# Estimates from a network trained on simulations for known or invented materials

When Se-Sb-Ti glass (18 at.% Sb and 8 at.% Ti, balance Se) is calculated with ML-r²SCAN+rVV10 (remark: a learned potential made the glass), the modulus of elasticity is 18.9 GPa. When Se-Ag-As glass (20 at.% Ag and 17 at.% As, balance Se) is calculated with ML-r²SCAN+rVV10 (remark: a learned potential made the glass), the modulus of elasticity is 24.4 GPa. We ran ML-r²SCAN+rVV10 on Zr-N-F-Si glass (26 at.% N, 6 at.% F and 4 at.% Si, balance Zr, 2.475 g/cc) (remark: a learned potential made the glass) and found that its modulus of elasticity is 150 GPa. When non-crystalline Co-In-P-Fe (22 at.% In, 14 at.% P and 12 at.% Fe, balance Co) is calculated with ML-DFT (r2SCAN) (remark: a learned potential made the glass; the modulus is about 15% above a fully relaxed glass's), the modulus of elasticity is 109 GPa. We ran ML-r²SCAN+rVV10 on amorphous Si56Y33Nb11 oxynitride with 50% N (remark: a learned potential made the glass) and found that its modulus of elasticity is 133 GPa. When In-Se-Ge-Te glass (43 at.% Se, 10 at.% Ge and 4 at.% Te, balance In) is calculated with ML-r²SCAN+rVV10 (remark: a learned potential made the glass), the modulus of elasticity is 37.1 GPa. When SiAlON glass (26.7 at.% Si, 9.9 at.% Al, 53.9 at.% O and 9.5 at.% N) is calculated with ML-r²SCAN+rVV10 (remark: a learned potential made the glass), the modulus of elasticity is 103 GPa. When BiAlON glass (23.6 at.% Bi, 21.8 at.% Al, 27.3 at.% O and 27.3 at.% N) is calculated with ML-r²SCAN+rVV10 (remark: a learned potential made the glass), the modulus of elasticity is 84 GPa. When silicon germanium aluminum calcium oxide glass (Si0.64Ge0.15Al0.12Ca0.09O1.85) is calculated with ML-r²SCAN+rVV10 (remark: a learned potential made the glass), the modulus of elasticity is 66 GPa. We ran ML-DFT (r2SCAN) on P-Si-B-Nb glass (9 at.% Si, 9 at.% B and 8 at.% Nb, balance P) (remark: a learned potential made the glass; the modulus is about 15% above a fully relaxed glass's) and found that its modulus of elasticity is 68 GPa. When zirconium zinc tungsten boron oxide glass (Zr0.49Zn0.27W0.21B0.03O1.925) is calculated with ML-r²SCAN+rVV10 (remark: a learned potential made the glass), the modulus of elasticity is 93 GPa. We ran ML-r²SCAN+rVV10 on C:H glass (43 at.% H, 2.018 g/cc) (remark: a learned potential made the glass) and found that its modulus of elasticity is 179 GPa.